# Approximate values from a learned model for known or invented materials

| compound | space group | functional | coefficient of direct absorption for 589 nm light [per μm] |
|---|---|---|---|
| CoKRaS6W | F-43m | ML-r²SCAN shifted to the HSE06 gap | 17.3 |